Machine-learning estimates, not calculations

compound; case; theory; remark; +2/0 thermodynamic level (from VBM) [eV]
sapphire (Al2O3); complex of chlorine in place of one oxygen atom and iodine at an oxygen site; ML-predicted HSE06; shallow levels aren't counted; 6.87